Estimates, from a fitted model

# ML-estimated static dielectric constant; ML-estimated enthalpy of formation from the elements [eV/atom]
PbSn0.31Te0.69S3 is 45.0 -0.31
Ca2Cl5Tl is 8.3 -2.3
NdO16Sr2Ta5 is 38.0 -3.3
NaI0.97S0.03 (Fm-3m) is 7.3 -1.5
AgMoNdSe8W is 13.9 -0.72
MnCd2O3 is 18.1 -1.6
Mg6Nb2O15Sr3Zn is 14.2 -3.0
Li3EuCl6 is 7.8 -2.3